Compound	Symmetry	Functional	Electron work function [eV]
orthorhombic Ti4Ru3Cu(101) slab	F222	ML-r2SCAN	3.94
hexagonal Pu2Ga2I(11-22) slab	P6_3/mmc	ML-r²SCAN+rVV10	3.48
rhombohedral NbFe3(11-26) slab	R-3m	ML-r2SCAN	4.14
monoclinic Ni2AuZn8(201) slab	C2/m	ML-r2SCAN	4.40